Estimated by a model fitted to DFT

Task: estimate the surrogate HSE06 hybrid DFT result for the Si(Hf)-Mn(i) complex in ferroelectric orthorhombic hafnium(IV) oxide.
Answer: binding energy (positive if they attract) (Si_Hf(0) + Mn_i(-1) → Si_Hf–Mn_i(-1)) 1.3 eV

Q: What does ML-predicted HSE06 hybrid DFT give for the C(i)-Mn(i) complex in 4H-carborundum (remark: shallow levels aren't counted)?
A: The transition level above valence band (0/-1) is 2.5 eV.